These calculated values have been blurred a little, so none is exact.

The approximate HSE06+SOC result for the electron barrier from the first layer into the second of the Ga0.4375Al0.5625N/Ga0.3125Al0.6875N interface, (0001) orientation, at the in-plane lattice constant of GaN is about 0.17 eV.
What does approximate HSE give for the binding energy (positive if they attract) (between neutral defects) of an O substitutional on N complexed with a vacancy on the Ga sublattice in alpha-gallium nitride? 3.86 eV.
We consider a film of CaZnF4(101) on tungsten disulfide (0001), for which the approximate r2SCAN+rVV10 with HSE06 band edges conduction offset (film less substrate) is about 2.18 eV.
[approximate r²SCAN] The lowest energy found relative to the nearest pair (charge 0, 4.18 Å apart) for N on O's site next to Zr on Sc's site in cubic Sc2O3 (Ia-3) is about 0.33 eV.
The migration barrier (within the (0 0 1) plane) for Zr migration by the interstitial mechanism in InGaAs2 (P-4m2, ordered zinc-blende, charge +2), according to approximate HSE, is 1.2 eV.
For the Ti–vacancy pair moving on the Ir sublattice in fcc iridium, the migration barrier (in all three dimensions) at the approximate r²SCAN level of theory is about 2.75 eV.
[approximate HSE] The transition level below conduction band (+1/0) for As on Si's site next to S on Si's site in diamond cubic Si (Fd-3m) is about -0.1 eV.
For Fm-3m ScN(100) on Pmc21 AlGaN2(010) [wurtzite (10-10)], the approximate r2SCAN+rVV10 with HSE06 band edges conduction offset (film less substrate) is -1.90 eV.
The work of separation for an aluminum arsenide (110)/magnesium germanium phosphide (101) junction, according to approximate r2SCAN+rVV10, is about 0.8 J/m².
The approximate HSE data give the transition level above valence band (-1/-2) for C on O's site next to Ca on Al's site in alpha-Al2O3 (R-3c) as 4.9 eV.
[approximate HSE] The binding energy (positive if they attract) (Mo_In(+1) + O_i(0) → Mo_In–O_i(+1)) for a Mo substitutional on In complexed with interstitial O in bixbyite indium oxide (Ia-3, cubic) is about 2.57 eV.
Method: approximate HSE; property: segregation energy (from the interior of InP); structure: Fe in place of Ga or In at the interface of In0.5Ga0.5As on InP(001) (1.43×10¹⁴ per cm²); value: 0.00 eV.
For reference, the approximate HSE migration barrier (along [0 1 0]) for Ar_i diffusion in ordered crystalline IGZO (q=0) is 0.79 eV.
For the transition level below conduction band (0/-1) of a N-on-B antisite defect complexed with a N-on-B antisite defect in h-boron nitride (remark: the host may rearrange around N_B–N_B(-1)), approximate HSE yields 0.72 eV.
We report the approximate HSE06+SOC hole barrier from the first layer into the second for MgS0.5Se0.5/ZnS0.3125Se0.6875 on GaAs(001) as about -0.84 eV.
The electron barrier obtained with approximate r2SCAN+rVV10 with HSE06 band edges for osmium(0001)/lead tungstate (001) (scheelite structure) is 1.73 eV.
